Estimated by a model fitted to DFT

Task: estimate the surrogate r2SCAN+rVV10 result for VB2(10-11)/MgAl2O4(110) (remark: this method failed a lab check: work of separation).
Answer: work of separation 1.19 J/m^2

Q: What does surrogate r2SCAN+rVV10 give for Co2Al9(001)/cubic GaN(100) (remark: this method failed a lab check: work of separation)?
A: The work of separation is 4.17 J/m^2.

Task: estimate the surrogate r2SCAN+rVV10 result for MoO3(100)/CsCl(110).
Answer: work of separation 0.23 J/m^2

Q: What does surrogate r2SCAN+rVV10 give for InGaAs2(100) [zincblende (110)]/Cu2SiS3(010)?
A: The work of separation is 0.48 J/m^2.

Q: What does surrogate r2SCAN+rVV10 give for Pnnm CrB4(001) on P-62m TaN(10-10)?
A: The work of separation is 4.18 J/m^2.

Q: What does surrogate r2SCAN+rVV10 give for Cmcm NiB(010) on Fm-3m PbS(100) (remark: this method failed a lab check: work of separation)?
A: The work of separation is 1.21 J/m^2.

Q: What does surrogate r2SCAN+rVV10 give for Al(111)/Nb5Ge3(110)?
A: The work of separation is 3.34 J/m^2.

Task: estimate the surrogate r2SCAN+rVV10 result for Ti5Si4(101)/BiPO4(10-10) (remark: this method failed a lab check: work of separation).
Answer: work of separation 1.81 J/m^2

Q: What does surrogate r2SCAN+rVV10 give for Pb(100)/MgTe2(100) (remark: this method failed a lab check: work of separation)?
A: The work of separation is 0.44 J/m^2.

Q: What does surrogate r2SCAN+rVV10 give for LuPd(110)/MoP2(111)?
A: The work of separation is 2.81 J/m^2.

Q: What does surrogate r2SCAN+rVV10 give for ferroelectric orthorhombic HfO2(210)/AlPO4(10-10)?
A: The work of separation is 1.7 J/m^2.

Task: estimate the surrogate r2SCAN+rVV10 result for BAs(110)/CaIr2P2(10-10).
Answer: work of separation 1.22 J/m^2